Estimates only: a machine-learned model predicted what each named method would give, and no value below is a calculation or measurement. Some random noise has been added.

Modelling lanthanum scandate (100) coated with nickel monoaluminide (110), with 12.0 atoms/nm² of fluorine at the boundary (remark: not checked against measurements) with surrogate DFT (r2SCAN), one finds that the relaxed work of adhesion is 1.4 J/m².
Based on surrogate DFT (r2SCAN), the relaxed separation work for the platinum(111)/strontium molybdate (001) junction incorporating 10.3 atoms of fluorine per square nanometre (remark: not checked against measurements) is estimated at 0.8 J/m².
As for aluminum nitride (10-10) coated with nickel(111), with a sheet density of 2.4e14 nitrogen atoms per cm² at the boundary (remark: not checked against measurements), the film-substrate work of separation (including relaxation, with the impurity remaining on the surface where it is more stable) with surrogate DFT (r2SCAN) comes out at 1.94 J/m².
Note on the copper(111)/yttrium oxide (110) interface after the addition of 2/3 ML of hydrogen (remark: this method failed a lab check: a work of adhesion's change between two substrates): interfacial work of separation (both surfaces relaxed, impurity retained by the one that binds it more strongly) with surrogate r2SCAN+rVV10 is 1.0 J/m².
Note that the surrogate r2SCAN+rVV10 work of adhesion (energy per area to part the interface into relaxed surfaces, leaving the impurity where the energy is lower) for the gold(111)/yttrium oxyfluoride (0001) boundary decorated with 10.1 atoms/nm² of fluorine (remark: this method failed a lab check: a work of adhesion's change between two substrates) is 1.13 J/m².
Property: relaxed interfacial work of separation; system: the interface between copper(111) and Sc-terminated scandium diboride (0001) containing a sheet density of 2.6e14 manganese atoms per cm² (remark: not checked against measurements); surrogate DFT (r2SCAN) value: 3.44 J/m².
